Machine-learning estimates, not calculations

Compound, Theory, Remark, W_sep [J/m²]
PtGe(011) with a Pt(111) overlayer, ML-estimated r2SCAN+rVV10, -, 3.05
Sb2Te(0001) with a TaNi2(001) overlayer, ML-estimated r2SCAN+rVV10, -, 1.94
RuO2(110) with a ZrNi3(10-11) overlayer, ML-estimated r2SCAN+rVV10, -, 4.14
P(010) with a CuCl(110) overlayer, ML-estimated r2SCAN+rVV10, -, 0.56
KLaTe2(10-14) with a VNi3(001) overlayer, ML-estimated r2SCAN+rVV10, this method failed a lab check: work of separation, 1.58
I4/mmm MoSi2(101) on Cmcm Pd3S(111), ML-estimated r2SCAN+rVV10, -, 3.59
Nb3Ge(100) with a WB(001) overlayer, ML-estimated r2SCAN+rVV10, -, 4.48
Ir2Si(001) with a PrH2(110) overlayer, ML-estimated r2SCAN+rVV10, -, 3.2
Nb3Pt(110) with a WN(0001) overlayer, ML-estimated r2SCAN+rVV10, -, 6.02
Fm-3m RbF(100) on P4/nmm LaCuOS(102), ML-estimated r2SCAN+rVV10, -, 0.59
BeS(100) with a Sr3GeO(010) overlayer, ML-estimated r2SCAN+rVV10, -, 2.31
Cs2O(10-14) with a PrPt2(110) overlayer, ML-estimated r2SCAN+rVV10, this method failed a lab check: work of separation, 1.44
4H SiC(0001)A with a Ta2AlC(0001) overlayer, ML-estimated r2SCAN+rVV10, this method failed a lab check: work of separation, 5.38
Pm-3m ScRh3(100) on C2/c Ta2O5(110), ML-estimated r2SCAN+rVV10, this method failed a lab check: work of separation, 1.94
PrMg(100) with a LaRh2(111) overlayer, ML-estimated r2SCAN+rVV10, -, 2.58
LaScO3(001) with a Zr5Al3C(10-10) overlayer, ML-estimated r2SCAN+rVV10, this method failed a lab check: work of separation, 1.85
Fd-3m LuIr2(111) on Im-3m Ta(111), ML-estimated r2SCAN+rVV10, -, 5.25
HfRu(110) with a ZrC(100) overlayer, ML-estimated r2SCAN+rVV10, -, 2.94
P63/mmc WS2(0001) on Pnma SrH2(011), ML-estimated r2SCAN+rVV10, -, 0.41
CuBSe2(101) with a Zn(10-10) overlayer, ML-estimated r2SCAN+rVV10, this method failed a lab check: work of separation, 1.12
MnAs(10-11) with a PtCoO2(0001) overlayer, ML-estimated r2SCAN+rVV10, -, 4.22
Ag2SO4(011) with a tetragonal PbTiO3(100) overlayer, ML-estimated r2SCAN+rVV10, -, 1.12
CaO(100) with a Ca(110) overlayer, ML-estimated r2SCAN+rVV10, this method failed a lab check: work of separation, 0.58
CuPd(110)/HfC(110), ML-estimated r2SCAN+rVV10, "this method has passed no lab check, and failed one on pairs that react", 4.24